Formula & Symmetry & System & Theory & Result \\
\hline
Sr$_2$Ag$_3$Zn(102) & Fmmm, #69 & - & ML-RPBE & RPBE adsorption energy of C 3.7 eV \\
Co4Ni16FeAu19 & I4 & (121) surface & ML-RPBE & RPBE adsorption energy of O 0.6 eV \\
CuSn$_4$(110) & I4/mmm, #139 & - & ML-DFT (r2SCAN) & E$_{ads}$ of H$_2$O (r2SCAN) -0.2 eV \\
Ag2Mg7 & P-3m1 & (0001) surface & an ML model of the study of adsorption in HSE06 (starting from r2SCAN's structures) & E$_{ads}$ of COOH (HSE06) -1.2 eV \\
Ga$_5$Ge(001) & C2/m, #12 & - & an ML model of the study of adsorption in HSE06+D4 (starting from r2SCAN's structures) & CO adsorption energy (HSE06+D4) -0.2 eV \\
Ta$_3$V$_7$Si$_6$(010) & Cm, #8 & - & ML-RPBE & CO adsorption energy (RPBE) -2.3 eV \\
MoCoRu$_2$(100) & P2$_1$/c, #14 & - & an ML model of the study of adsorption in HSE06+D4 (starting from r2SCAN's structures) & hydrogen adsorption energy E$_{ads}$ at the HSE06-D4 level -0.9 eV \\
Ba$_3$CaSb$_2$O$_9$(0001) & P-3m1, #164 & - & an ML model of the study of adsorption in HSE06 (starting from r2SCAN's structures) & HSE06 adsorption energy of H -0.1 eV \\